Estimates, from a fitted model

In the case of NiVSb, the room-temperature ML-estimated thermal conductivity κ is 4.3 W/(m K). In the case of NaBiSeO, the room-temperature ML-estimated thermal conductivity κ is 1.3 W/(m K).